Estimates from a network trained on simulations for real and hypothetical materials

With ML-DFT-r2SCAN, we obtain for La3Ir on amorphous HfSiO4 with 2 O/nm² between them (remark: a learned potential made the glass) a unrelaxed work of separation of 2.56 J/m².
Calculations on BeSb on amorphous ZrO2 with 7 O/nm² between them with ML-DFT-r2SCAN (remark: a learned potential made the glass) yield a unrelaxed work of separation of 3.56 J/m².
Calculations on ZrO₂ covered by crystalline HfMg, interfacial oxygen 4.5 nm⁻² with ML-DFT-r2SCAN (remark: a learned potential made the glass) yield a unrelaxed work of separation of 3.90 J/m².
Calculations on SiO₂ covered by crystalline Ni₃Pt with ML-DFT-r2SCAN (remark: a learned potential made the glass) yield a unrelaxed work of separation of 0.59 J/m².
Calculations on LaTi on amorphous HfSiO4 with 4.5 O/nm² between them with ML-DFT-r2SCAN (remark: a learned potential made the glass) yield a unrelaxed work of separation of 2.52 J/m².
Calculations on SiO₂ covered by Y₃Rh with ML-DFT-r2SCAN (remark: a learned potential made the glass) yield a unrelaxed work of separation of 2.99 J/m².
With ML-DFT-r2SCAN, we obtain for ZrO₂ covered by crystalline PtW (remark: a learned potential made the glass) a unrelaxed work of separation of 3.04 J/m².
With ML-DFT-r2SCAN, we obtain for Al₂O₃ covered by Pb₃Ni (remark: a learned potential made the glass) a unrelaxed work of separation of 0.21 J/m².
Calculations on Ni3Re on amorphous SiO2 with ML-DFT-r2SCAN (remark: a learned potential made the glass) yield a unrelaxed work of separation of 0.69 J/m².
With ML-DFT-r2SCAN, we obtain for SiO₂ covered by CoRe (remark: a learned potential made the glass) a unrelaxed work of separation of 1.08 J/m².
With ML-DFT-r2SCAN, we obtain for HfO₂ covered by RhFe (remark: a learned potential made the glass) a unrelaxed work of separation of 1.90 J/m².
Calculations on SiO₂ covered by FeAg with ML-DFT-r2SCAN (remark: a learned potential made the glass) yield a unrelaxed work of separation of 0.21 J/m².
Calculations on ZrO₂ covered by NbZn with ML-DFT-r2SCAN (remark: a learned potential made the glass) yield a unrelaxed work of separation of 1.56 J/m².
Calculations on HfO₂ covered by AgSn, interfacial oxygen 2 nm⁻² with ML-DFT-r2SCAN (remark: a learned potential made the glass) yield a unrelaxed work of separation of 1.62 J/m².
Calculations on Al₂O₃ covered by crystalline W₃Al, interfacial oxygen 7 nm⁻² with ML-DFT-r2SCAN (remark: a learned potential made the glass) yield a unrelaxed work of separation of 1.85 J/m².
With ML-DFT-r2SCAN, we obtain for HfSiO₄ covered by Mo₃Nb (remark: a learned potential made the glass) a unrelaxed work of separation of 1.81 J/m².
Calculations on crystalline Mo3NbN4 on amorphous SiO2 with ML-DFT-r2SCAN (remark: a learned potential made the glass) yield a unrelaxed work of separation of 0.91 J/m².
Calculations on crystalline Zr3Tl on amorphous HfSiO4 with ML-DFT-r2SCAN (remark: a learned potential made the glass) yield a unrelaxed work of separation of 2.49 J/m².
With ML-DFT-r2SCAN, we obtain for largely disordered BaZr on amorphous Al2O3 with 2 O/nm² between them (remark: a learned potential made the glass) a unrelaxed work of separation of 2.99 J/m².
Calculations on Al₂O₃ covered by largely disordered LaRe with ML-DFT-r2SCAN (remark: a learned potential made the glass) yield a unrelaxed work of separation of 3.49 J/m².
Calculations on ZrO₂ covered by Sb₃Mg, interfacial oxygen 2 nm⁻² with ML-DFT-r2SCAN (remark: a learned potential made the glass) yield a unrelaxed work of separation of 2.28 J/m².
Calculations on Al₂O₃ covered by Cr₃Mo, interfacial oxygen 7 nm⁻² with ML-DFT-r2SCAN (remark: a learned potential made the glass) yield a unrelaxed work of separation of 1.76 J/m².
With ML-DFT-r2SCAN, we obtain for SiO₂ covered by Ba₃In (remark: a learned potential made the glass) a unrelaxed work of separation of 2.64 J/m².
With ML-DFT-r2SCAN, we obtain for HfSiO₄ covered by Re₃Pd (remark: a learned potential made the glass) a unrelaxed work of separation of 0.95 J/m².